ML-r2SCAN+U gives orthorhombic FeLi6Mo2Ni7O16 (Pmmn, #59) (remark: without LO-TO splitting) a highest zone-center phonon frequency of 729 cm-1.

ML-r²SCAN predicts that rhombohedral BiCaO12P3Ti (R3c, #161) has a hole mass of 2.51 m_e.

ML-r²SCAN gives amorphous P36B26Si38 (remark: a learned potential made the glass; the modulus is about 15% above a fully relaxed glass's) a Young's modulus of 95 GPa.

ML-r²SCAN predicts that a crystalline Mo3NbC4 electrode on a-Al2O3, interfacial oxygen 2 nm⁻² (remark: a learned potential made the glass; this method failed a lab check) has an effective work function of 4.17 eV.

ML-r2SCAN+rVV10 predicts that amorphous Sn10Ge22S68 (remark: a learned potential made the glass) has a density of 2.99 g/cm³.

ML-r²SCAN predicts that the (001) surface of TlAuF4 (Pnma) has an ionization energy of 7.15 eV.

ML-r2SCAN+rVV10 predicts that monoclinic Bi3LiSn (P21/m, #11) has a plasma frequency of 3.81 eV.

ML-r²SCAN gives monoclinic Er2Na2O13Pb2TeW (P21/c, #14) a static dielectric constant of 27.5.

ML-r2SCAN+rVV10 predicts that I41/amd Sn(101) on Pnma LaBO3(100) (remark: this method failed a lab check) has a work of separation of 0.68 J/m².

ML-r2SCAN+rVV10 gives Pa-3 PdSb2 (100)/F-43m VFeSb (100), lattice match 2 (remark: this method failed a lab check) a work of separation of 2.04 J/m².

ML-r2SCAN+rVV10 predicts that rhombohedral Pt5Sc4Sr (R-3m, #166) has a shear modulus of 41.4 GPa.

ML-r2SCAN+D4 gives Pd2CrSe4 (C2/m) a bulk modulus of 79 GPa.